ML-r2SCAN meta-GGA gives NbB on top of GaN(10-10) an interface energy of 2.02 J/m². ML-r2SCAN meta-GGA predicts that WN on top of InGaAs₂(001) has an interface energy of -0.84 J/m².